Values estimated by a neural network (not first-principles results):

Calculations on NaAgGa2Po4 (I-4) with ML-HSE06+D3 yield an E$_{form}$ of -0.3 eV atom⁻¹. Calculations on the junction between In$_{0.3125}$Ga$_{0.6875}$As$_{0.25}$P$_{0.75}$ and Si$_{1-x}$Ge$_x$ (x = 0.875) on CdS$_{0.75}$Te$_{0.25}$(110) with ML-HSE06 + SOC (remark: this method failed a lab check) yield a valence band offset ΔE$_v$ (positive if lower in Si$_{0.125}$Ge$_{0.875}$) of -0.7 eV. With ML-r²SCAN+rVV10, we obtain for Y(0001) on top of ZnO(11$\bar{2}$0) (remark: this method failed a lab check) an interfacial cleavage energy of 3.0 J/m2. With ML-r²SCAN, we obtain for the (001) surface of HgAs2Se4 (C2/m) an IP of 5.4 eV. Calculations on the (0001) surface of RbTlRhF6 (P312) (from the bulk band edges) with ML-HSE yield an IP of 5.7 eV. Calculations on In0.3125Al0.6875Sb/In0.8125Al0.1875Sb on CdS0.1875Te0.8125(110) with ML-HSE06 + SOC (remark: this method failed a lab check) yield a conduction band offset ΔE$_c$ (positive if lower in In$_{0.3125}$Al$_{0.6875}$Sb) of -0.5 eV. With ML-r²SCAN, we obtain for Cs$_2$RbCaGa$_3$F$_{14}$ (C2/c, #15) an average electron effective mass of 0.6 mₑ. With ML-r²SCAN+rVV10, we obtain for non-crystalline Hf–Sc–Ca–O–N (13.6 at.% Hf, 14 at.% Sc, 13.6 at.% Ca, 52.3 at.% O and 6.5 at.% N) (remark: a learned potential made the glass) an energy of formation from the elements of -3.4 eV atom⁻¹. With ML-r²SCAN, we obtain for La$_2$MgZn$_4$Ga$_3$ (P$\bar{4}$m2, #115) a resistivity ρ at 300 K of 22 micro-ohm cm. With ML-r²SCAN, we obtain for MnRu$_3$Si$_8$ (I$\bar{4}$m2, #119) an ω$_p$ of 2.0 eV. With ML-r²SCAN+U, we obtain for the (21$\bar{3}$1) FeBO$_3$ surface (P6$_3$/mmc, #194) an IP of 6.8 eV. Calculations on the (0 0 1) Pd$_3$Te surface (I4/mmm, #139) with ML-RPBE yield a RPBE adsorption energy of N of 1.9 eV.